Estimates for ideal, clean interfaces

compound  theory  remark  work of separation [J/m^2]
I4/mmm Hf3Te2(001) on Pnma NiSi(001)  ML-r²SCAN+rVV10  -  0.77
Pr2O2Te(103) (I4/mmm)/AlSb(110) (F-43m) interface  ML-r²SCAN+rVV10  -  0.77
Mo(100) (Im-3m)/Ir4Si5(10-1) (P2_1/m) interface  ML-r²SCAN+rVV10  -  4.15
LaCd(100) (Pm-3m)/Cu3VSe4(100) (P-43m) interface  ML-r²SCAN+rVV10  this method failed a lab check: work of separation  2.27
MgV2O6(001) (C2/m)/GaS(0001) (P6_3/mmc) interface  ML-r²SCAN+rVV10  -  0.22
Cmcm HfSi2(021) on Cmcm YGe3(001)  ML-r²SCAN+rVV10  -  1.82
Pb(111) on Mo-ended Mo3Si(001) (A15 structure)  ML-r²SCAN+rVV10  this method has passed no lab check, and failed one on pairs that react  2.13
Fm-3m ThGe(100) on P4/mcc TaTe4(100)  ML-r²SCAN+rVV10  -  0.96
YSi2(11-20) (P6/mmm)/LaH2(111) (Fm-3m) interface  ML-r²SCAN+rVV10  -  1.9
NbGe2(10-10) (P6_222)/CuInS2(101) (I-42d) interface  ML-r²SCAN+rVV10  this method failed a lab check: work of separation  1.51
YSi(010) (Cmcm)/YNi2(110) (Fd-3m) interface  ML-r²SCAN+rVV10  -  2.68
Pm-3m HoMg(100) on P4/nmm PbClF(001)  ML-r²SCAN+rVV10  this method failed a lab check: work of separation  1.66